Machine-learning estimates, not calculations

According to ML-estimated r²SCAN+rVV10, BaCu4S3(011) on a rhombohedral alumina(0001) substrate has a work per unit area to separate the interface into two free surfaces of 0.89 J m⁻².

At the ML-estimated r²SCAN+rVV10 level, lanthanum indate (100) on a BST50(100) [perovskite (110)] substrate shows a work per unit area to separate the interface into two free surfaces of 2.49 J m⁻².

According to ML-estimated r²SCAN+rVV10, strontium titanate (100) on a copper tantalum selenide (100) substrate has a work per unit area to separate the interface into two free surfaces of 0.98 J m⁻².

At the ML-estimated r²SCAN+rVV10 level, Ir3Si4(100) on a Hf3Te2(001) substrate shows a work per unit area to separate the interface into two free surfaces of 0.91 J m⁻².

According to ML-estimated r²SCAN+rVV10, Nb2B3(010) on a HoHg(110) substrate has a work per unit area to separate the interface into two free surfaces of 3.16 J m⁻².

At the ML-estimated r²SCAN+rVV10 level, Fm-3m CaSe(100) on R-3 ZnTiO3(10-14) shows a work per unit area to separate the interface into two free surfaces of 0.77 J m⁻².

At the ML-estimated r²SCAN+rVV10 level, vanadium(110) on a SrP(10-10) substrate (remark: this method failed a lab check: work of separation) shows a work per unit area to separate the interface into two free surfaces of 2.58 J m⁻².

At the ML-estimated r²SCAN+rVV10 level, Pm-3m TiRe(100) on I4/m Nb4N5(100) shows a work per unit area to separate the interface into two free surfaces of 4.05 J m⁻².

According to ML-estimated r²SCAN+rVV10, Pm-3m TiRu(100) on I4/mmm Pt2Si(101) has a work per unit area to separate the interface into two free surfaces of 4.08 J m⁻².

At the ML-estimated r²SCAN+rVV10 level, Fm-3m Ag(100) on I4/mcm Ta2Ni(101) shows a work per unit area to separate the interface into two free surfaces of 3.1 J m⁻².

At the ML-estimated r²SCAN+rVV10 level, Pm-3m HoRh(110) on R-3m KNdTe2(0001) (remark: this method failed a lab check: work of separation) shows a work per unit area to separate the interface into two free surfaces of 0.31 J m⁻².

According to ML-estimated r²SCAN+rVV10, strontium(10-11) on a potassium nitrate (11-20) substrate (remark: this method failed a lab check: work of separation) has a work per unit area to separate the interface into two free surfaces of 1.2 J m⁻².